Machine-learning estimates, not calculations

P6/mmm TaB2(10-11) on Cmcm V2B3(010) | ML-predicted r²SCAN+rVV10 | ideal work of separation: 4.5 J/m²
film of YZn(100) [Pm-3m] on CaZnF4(101) [I41/a] | ML-predicted r²SCAN+rVV10 (remark: this method failed a lab check: work of separation) | ideal work of separation: 2.5 J/m²
film of ZrN(100) [Fm-3m] on Na4OI2(001) [I4/mmm] | ML-predicted r²SCAN+rVV10 (remark: this method failed a lab check: work of separation) | ideal work of separation: 0.5 J/m²
film of Ti3AlN(110) [Pm-3m] on TlF(001) [Pbcm] | ML-predicted r²SCAN+rVV10 (remark: this method failed a lab check: work of separation) | ideal work of separation: 2.4 J/m²
film of YOF(0001) [R-3m] on CaPtO3(010) [Cmcm] | ML-predicted r²SCAN+rVV10 | ideal work of separation: 0.9 J/m²
Pnma Co2Si(101) on P6/mmm YB2(11-20) | ML-predicted r²SCAN+rVV10 | ideal work of separation: 3.9 J/m²
P4/nmm TaMoN(001) on P4/nmm CaHBr(001) | ML-predicted r²SCAN+rVV10 (remark: this method failed a lab check: work of separation) | ideal work of separation: 0.4 J/m²
film of HfGe2(010) [Cmcm] on Nb3Te4(10-10) [P63/m] | ML-predicted r²SCAN+rVV10 | ideal work of separation: 1.8 J/m²
film of Pt(100) [Fm-3m] on YIr2(110) [Fd-3m] | ML-predicted r²SCAN+rVV10 | ideal work of separation: 4.4 J/m²
film of TaMoN(001) [P4/nmm] on HgCdO2(010) [C2/m] | ML-predicted r²SCAN+rVV10 (remark: this method failed a lab check: work of separation) | ideal work of separation: 2.2 J/m²
film of SrO(100) [Fm-3m] on Sr2NBr(10-11) [R-3m] | ML-predicted r²SCAN+rVV10 | ideal work of separation: 0.3 J/m²
Pm-3m TmIn3(100) on P63/mmc Zr(0001) | ML-predicted r²SCAN+rVV10 | ideal work of separation: 3 J/m²
film of FeNi3(111) [Pm-3m] on Ta2Ni(110) [I4/mcm] | ML-predicted r²SCAN+rVV10 | ideal work of separation: 5.3 J/m²
film of GeO2(100) [P42/mnm] on Ag3PO4(110) [P-43n] | ML-predicted r²SCAN+rVV10 | ideal work of separation: 0.6 J/m²
film of Zr3O(0001) [R-3c] on HfIr3(110) [Pm-3m] | ML-predicted r²SCAN+rVV10 | ideal work of separation: 6.3 J/m²
film of NaLuS2(10-14) [R-3m] on LiC(011) [Immm] | ML-predicted r²SCAN+rVV10 | ideal work of separation: 0.7 J/m²
film of NdAlO3(10-14) [R-3c] on TaON(100) [P21/c] | ML-predicted r²SCAN+rVV10 | ideal work of separation: 2 J/m²
film of LiO(0001) [P63/mmc] on B6As(01-12) [R-3m] | ML-predicted r²SCAN+rVV10 | ideal work of separation: 1.3 J/m²
Pnma SrY2O4(001) on F-43m InAs(110) | ML-predicted r²SCAN+rVV10 | ideal work of separation: 0.7 J/m²
film of TmAu(100) [Pm-3m] on RbGeI3(100) [Pm-3m] | ML-predicted r²SCAN+rVV10 (remark: this method failed a lab check: work of separation) | ideal work of separation: 1.8 J/m²
film of CdGeAs2(110) [I-42d] on AlInAs2(100) [P-4m2] [zincblende (110)] | ML-predicted r²SCAN+rVV10 | ideal work of separation: 1.6 J/m²
film of PaAs(100) [Fm-3m] on InSe(0001) [P63/mmc] | ML-predicted r²SCAN+rVV10 (remark: this method failed a lab check: work of separation) | ideal work of separation: 0.6 J/m²
film of Nb5Te4(100) [I4/m] on TaN(10-11) [P-6m2] | ML-predicted r²SCAN+rVV10 | ideal work of separation: 1.8 J/m²
film of ZrGe(010) [Pnma] on GeTe(110) [Fm-3m] | ML-predicted r²SCAN+rVV10 (remark: this method failed a lab check: work of separation) | ideal work of separation: 1.6 J/m²